Values estimated by a neural network for possibly hypothetical materials (not simulated directly).

compound; theory; remark; CBO (second layer − the first layer) [eV]
InP/AlxGa1−xAs (x = 0.6875) heterostructure, pseudomorphic on GaAs(001); ML-HSE06 + SOC; this method failed a lab check; 0.46
InxAl1−xSb (x = 0.9375)/InP heterostructure, pseudomorphic on GaSb(001); ML-HSE06 + SOC; this method failed a lab check; -0.37
GaAs1−xSbx (x = 0.5)/GaAs1−xSbx (x = 0.125) heterostructure, pseudomorphic on In0.875Al0.125As(001); ML-HSE06 + SOC; this method failed a lab check; -0.25
In0.5625Ga0.4375As/In0.5Ga0.5As0.5P0.5 on GaP(001); ML-HSE06 + SOC; this method failed a lab check; 0.30
In0.9375Ga0.0625As0.375P0.625/Zn0.125Mg0.875S0.625Te0.375 heterostructure, pseudomorphic on GaAs(001); ML-HSE06 + SOC; this method failed a lab check; 0.87
AlAs/ZnS heterostructure, pseudomorphic on In0.048Ga0.952As(001); ML-HSE06 + SOC; this method failed a lab check; -0.14
InxGa1−xN (x = 0.0625)/AlN heterostructure, pseudomorphic on Al0.75Ga0.25N(0001); ML-HSE06 + SOC; this method failed a lab check; 1.60
In0.4375Al0.5625As0.0625P0.4375Sb0.5/AlP1−xSbx (x = 0.375) heterostructure, pseudomorphic on GaAs(001); ML-HSE06 + SOC; this method failed a lab check; -0.09
AlxGa1−xAs (x = 0.125)/AlxGa1−xAs (x = 0.1875) heterostructure, pseudomorphic on Ge(110); ML-HSE06 + SOC; this method failed a lab check; 0.05
GaAs1−xPx (x = 0.75)/InxGa1−xAs (x = 0.25) heterostructure, pseudomorphic on GaAs(110); ML-HSE06 + SOC; this method failed a lab check; -0.36
Al0.6875Ga0.3125Sb/Al0.4375Ga0.5625As0.3125Sb0.6875 on ZnTe(110); ML-HSE06 + SOC; this method failed a lab check; -0.33
AlP1−xSbx (x = 0.625)/In0.6875Al0.125Ga0.1875As0.3125P0.6875 heterostructure, pseudomorphic on InP(001); ML-HSE06 + SOC; this method failed a lab check; -0.40
CdSe/HgxCd1−xTe (x = 0.375) heterostructure, pseudomorphic on CdSe0.5Te0.5(001); ML-HSE06 + SOC; this method failed a lab check; 0.17
In0.1875Al0.75Ga0.0625As0.375P0.625/GaAs heterostructure, pseudomorphic on InP(001); ML-HSE06 + SOC; this method failed a lab check; -0.27
InxAl1−xAs (x = 0.875)/In0.6875Ga0.3125As0.875Sb0.125 heterostructure, pseudomorphic on InP(001); ML-HSE06 + SOC; this method failed a lab check; -0.10
CdxMg1−xTe (x = 0.6875)/Hg0.375Cd0.625S0.25Te0.75 heterostructure, pseudomorphic on CdTe(110); ML-HSE06 + SOC; this method failed a lab check; -1.06